Estimates, from a fitted model

# ML-estimated band gap [eV]; ML-estimated incompressibility [GPa]
BiOCl0.78I0.22 = 2.32, 48.5
Ge0.9Sn0.1S = 1.51, 34.1
SrPSe = 1.68, 42.6
Re0.21W0.79O3 = 2.15, 106
Cd12Ge16.9Si0.1B8O58 = 4.35, 128
TaZnSb3O11 = 3.79, 176
GaAs0.9N0.1 = 1.13, 79
Se2W0.85Pd0.15 = 0.94, 55
Cr2In2As7 = 0.31, 71
RbB3P2S10 = 3.45, 16.9
CsKMoO4 = 4.58, 24.7
SrPbOS2 = 1.51, 53
HfPrAgS4 = 1.75, 71
EuSnAg2S4 = 1.87, 42.2
Al2GeSe10Y6 = 1.78, 64
GaSeS2N2Cl5 = 2.99, 10.4
K2PdCl4Br2 = 1.75, 16.1
Sb2Se0.98S2.02 = 1.36, 29.4
RbCdB2.8Ga0.2O6 = 3.94, 43.9
Li1.8Cu0.2Ga2GeS6 = 3.18, 40.8
KTbMgTe3 = 2.09, 23.7
BaSr(MnS2)2 = 2.38, 47.9
InAgSe1.6S0.4 = 1.41, 44.7
La2Fe2TeS6O21 = 3.24, 52
La8P2S15 = 2.64, 63
Gd5As2S9Cl3 (Pbcm) = 2.54, 53
Rb2CeP2O8 = 2.52, 47.3
Cs2WO0.65Cl5.35 = 1.22, 14.3
Li1.6CdGeSe0.4 = 0.99, 47.0
Sn0.39Al0.61O2 = 4.91, 211
Y2Tl6Ga6Se3S12 = 2.33, 35.1
GaCuPd3S5 = 1.12, 91